Output of a DFT surrogate for known or invented materials (not simulated directly):

Cs2Cu6F27Na8Pd (P3m1) (at T = 300 K) was studied in ML-r2SCAN+U, where its isotopically pure κph equals 1.01 W m-1 K-1.